Approximate values from a learned model for possibly hypothetical materials (not calculations)

Compound  Symmetry  Functional  CBM effective mass [m_0]
La2CdO4  No. 12  ML-r2SCAN  0.60
MgSiGeO5  No. 8  ML-r2SCAN  0.43
CoThCl6  No. 15  ML-r2SCAN+U  30
Mg6Bi3As  No. 148  ML-r2SCAN+rVV10  0.110
Ba2Ce3BiNO12  No. 9  ML-r2SCAN  48
Y6O8(O2)  No. 12  ML-r2SCAN  1.55
KZn2MoF8  R-3  ML-r2SCAN+U  0.58
KRbNa2Be2Cl8  F-43m  ML-r2SCAN+rVV10  0.43